Values estimated by a neural network for real and hypothetical materials (not simulated directly):

tetragonal InGaP2(001) [zincblende (100)] covered by hexagonal Ti2AlC(0001) | ML-r²SCAN+rVV10 (remark: this method failed a lab check) | work per unit area to separate the interface into two free surfaces 3.3 J m-2
monoclinic As2Te3(001) covered by orthorhombic GdGaO3(100) | ML-r²SCAN+rVV10 (remark: this method failed a lab check) | work per unit area to separate the interface into two free surfaces 0.5 J m-2